Approximate values from a learned model for known or invented materials:

* Bi4CdTe7 (P-3m1): ML-r2SCAN+rVV10 mean vibrational frequency 82 cm⁻¹